Estimated by a model fitted to DFT

| Formula | Functional | Remark | Interfacial work of separation [J m⁻²] |
|---|---|---|---|
| Fd-3m YRh2(100) on Pnma ZrGe(010) | estimated r2SCAN+rVV10 | - | 3.1 |
| interface between La(001) and SnO2-terminated cubic perovskite-type BaSnO3(001) | estimated r2SCAN+rVV10 | this method failed a lab check: a work of adhesion's change between two substrates | 2.7 |
| TiAlN2(110) [rock salt (100)]/Li2Se(110) interface | estimated r2SCAN+rVV10 | this method failed a lab check: work of separation | 0.6 |
| Au(110)/ZnSnSb2(110) interface | estimated r2SCAN+rVV10 | this method failed a lab check: work of separation | 1.5 |
| ScPt3(100)/ScRh3(111) interface | estimated r2SCAN+rVV10 | - | 3.9 |
| Fm-3m CdF2(110) on P42/mnm SnO2(100) | estimated r2SCAN+rVV10 | - | 1.3 |
| Pm-3m HfIr3(110) on P63/m PrBr3(10-11) | estimated r2SCAN+rVV10 | this method failed a lab check: work of separation | 1.2 |
| YH2(110)/InSb(110) interface | estimated r2SCAN+rVV10 | this method failed a lab check: work of separation | 1.2 |
| F-43m ZnSe(110) on Fd-3m MgAl2O4(100) | estimated r2SCAN+rVV10 | - | 1.5 |
| TiS2(0001)/4H SiC(0001)A interface | estimated r2SCAN+rVV10 | - | 2.1 |
| P4/nmm BiOBr(001) on P21/c NdS2(010) | estimated r2SCAN+rVV10 | - | 0.4 |
| SnF3(110)/BaBiO3(10-1) interface | estimated r2SCAN+rVV10 | - | 1.6 |
| Pt6Si5(001)/Nb6C5(11-1) interface | estimated r2SCAN+rVV10 | - | 3.5 |
| cubic La(100)/RbAgO(110) interface | estimated r2SCAN+rVV10 | this method failed a lab check: work of separation | 1.8 |
| interface between Cr(110) and W-terminated CuAl2-type W2B(001) | estimated r2SCAN+rVV10 | this method has passed no lab check, and failed one on pairs that react | 5.6 |
| HfN(100)/VRh3(100) interface | estimated r2SCAN+rVV10 | - | 3.7 |
| I4/mcm Ta2Si(112) on R-3c TeO3(0001) | estimated r2SCAN+rVV10 | this method failed a lab check: work of separation | 7.3 |
| WB(001)/ZrRh3(100) interface | estimated r2SCAN+rVV10 | - | 5 |
| Sn(101)/PdSi(011) interface | estimated r2SCAN+rVV10 | - | 1.6 |
| Cu6Sn5(100)/Ni(100) interface | estimated r2SCAN+rVV10 | - | 3.3 |
| Ta6S(100)/TaON(100) interface | estimated r2SCAN+rVV10 | this method failed a lab check: work of separation | 2.3 |
| cubic CdSe(110)/NaI(100) interface | estimated r2SCAN+rVV10 | - | 0.2 |
| ZnGa2O4(100)/PbClF(001) interface | estimated r2SCAN+rVV10 | - | 0.9 |
| trigonal SiO2(10-10)/NdGaO3(110) interface | estimated r2SCAN+rVV10 | - | 3.2 |